Compound  Symmetry  Theory  Unscreened plasma frequency [eV]
Bi2AuBa  Cmcm  ML-r2SCAN+rVV10  4.17
Fe2Sc3Ge4  P-1  ML-r2SCAN  1.70